Cs4Ho3BiTe8 [R-3m, No. 166], neutral missing Bi atom, Bi-rich growth conditions by ML-r²SCAN+rVV10 => defect formation energy 3.5 eV
InSbS4 [I-4, No. 82], neutral missing S atom, S-rich growth conditions by ML-r²SCAN+rVV10 => defect formation energy 0.8 eV
Ca5Ni2O12 [C2/m, No. 12], neutral missing O atom, O-rich growth conditions by ML-DFT-r2SCAN => defect formation energy 0.1 eV
Sc3PdPtRh3S12 [P-1, No. 2], neutral missing S atom, S-rich growth conditions by ML-DFT-r2SCAN => defect formation energy 1.8 eV